Learned estimates of DFT results (not simulated directly):

Task: estimate the ML-r2SCAN+rVV10 with HSE06 band edges result for the Cu(100)–monolayer WSe₂ interface (remark: this method failed a lab check).
Answer: electron barrier 0.7 eV